Rough figures, taken from calculations and perturbed at random

| Compound | Case | Functional | Remark | Result |
|---|---|---|---|---|
| 4H-SiC | nearest-neighbor pair of a Ti atom occupying a Si site and a Mg_Si substitution | approximate HSE06 | - | fixed-charge binding energy (q = +1) -0.12 eV |
| bulk 2H-WS2 | Ga on interstitial sites with charge +1 | approximate r2SCAN | r2SCAN's barrier changed by -0.15 eV from the smaller supercell to the larger, so it may not be converged in the cell's size | long-range migration barrier (within the (0 0 1) plane) 1.67 eV |
| c-In2O3 | Sn on In's site next to a vacancy of O | approximate HSE06 | - | ε(+3/+1) − E_V 2.19 eV |
| Si-I | Zn_Si-H_i pair | approximate HSE06 | at or just beyond a band edge in HSE06 | position of the +1/0 level above the VBM -0.15 eV |